# Approximate values from a learned model (not simulated directly)

monoclinic InGaMgTe2Se2 in C2; ML-r2SCAN+rVV10; energy of the next conduction band above the lowest one: 0.69 eV
triclinic C16H18F2O2Sn in P-1; ML-r2SCAN+rVV10; energy of the next conduction band above the lowest one: 0.08 eV
rhombohedral barium hexafluorostannate (BaSnF6) in R-3m; ML-r2SCAN; energy of the next conduction band above the lowest one: 3.53 eV
K3Sc3TeS8 in R-3m; ML-r2SCAN; energy of the next conduction band above the lowest one: 0.22 eV
orthorhombic sodium metaniobate (NaNbO3) in Pnma; ML-r2SCAN; energy of the next conduction band above the lowest one: 0.00 eV
triclinic C17H16Si4Po in P-1; ML-r2SCAN+rVV10; energy of the next conduction band above the lowest one: 0.14 eV
orthorhombic Ho2SrTe4 in Pnma; ML-r2SCAN+rVV10; energy of the next conduction band above the lowest one: 0.22 eV
Na3SbF8 in C222; ML-r2SCAN+rVV10; energy of the next conduction band above the lowest one: 2.29 eV
trigonal InMgKCl6 in P-31c; ML-r2SCAN+rVV10; energy of the next conduction band above the lowest one: 0.12 eV
triclinic MoNbAlO7 in P-1; ML-r2SCAN; energy of the next conduction band above the lowest one: 0.06 eV
orthorhombic RhAgGeO4 in Imma; ML-r2SCAN; energy of the next conduction band above the lowest one: 0.72 eV
CsRb5Cl6 in C2/m; ML-r2SCAN+rVV10; energy of the next conduction band above the lowest one: 1.46 eV
monoclinic strontium oxyorthosilicate (Sr3SiO5) in Cm; ML-r2SCAN; energy of the next conduction band above the lowest one: 1.30 eV
MgZn4S5 in P3m1; ML-r2SCAN; energy of the next conduction band above the lowest one: 0.42 eV
trigonal lithium metaborate (LiBO2) in P3112; ML-r2SCAN; energy of the next conduction band above the lowest one: 0.61 eV
C4H12N4O6 in C2/c; ML-r2SCAN; energy of the next conduction band above the lowest one: 0.03 eV
monoclinic RhCa2TlF8 in P2/m; ML-r2SCAN; energy of the next conduction band above the lowest one: 0.66 eV
monoclinic TiZrBa2S6 in Pc; ML-r2SCAN+rVV10; energy of the next conduction band above the lowest one: 0.11 eV
Ba2HgMoO6 in C2/m; ML-r2SCAN; energy of the next conduction band above the lowest one: 0.63 eV
Ca2Al2Ga5BiO14 in P-1; ML-r2SCAN; energy of the next conduction band above the lowest one: 0.42 eV
cubic Al3Sc2La3O12 in Ia-3d; ML-r2SCAN; energy of the next conduction band above the lowest one: 0.20 eV
C10H8Cl4N2Re in Pc; ML-r2SCAN+rVV10; energy of the next conduction band above the lowest one: 0.00 eV
dehydrated K-natrolite (Al2K2Si3O10); ML-r2SCAN; energy of the next conduction band above the lowest one: 1.68 eV
triclinic C4H12MnN10Se4 in P-1; ML-r2SCAN+rVV10; energy of the next conduction band above the lowest one: 0.14 eV
InSeS3 in P-31m; ML-r2SCAN+rVV10; energy of the next conduction band above the lowest one: 0.49 eV
triclinic C9H16B10O in P-1; ML-r2SCAN+rVV10; energy of the next conduction band above the lowest one: 0.03 eV
C8H14N6S2B in P-1; ML-r2SCAN+rVV10; energy of the next conduction band above the lowest one: 0.12 eV
orthorhombic InBr2Cl in Fddd; ML-r2SCAN+rVV10; energy of the next conduction band above the lowest one: 0.16 eV
monoclinic InTlK2Se4 in P2/m; ML-r2SCAN; energy of the next conduction band above the lowest one: 1.81 eV
monoclinic C11H11ClTa2O in P21; ML-r2SCAN+rVV10; energy of the next conduction band above the lowest one: 0.00 eV
Th2SnGeS8 in P21/c; ML-r2SCAN+rVV10; energy of the next conduction band above the lowest one: 0.21 eV
tetragonal PbRb2IFCl2 in I4mm; ML-r2SCAN+rVV10; energy of the next conduction band above the lowest one: 0.51 eV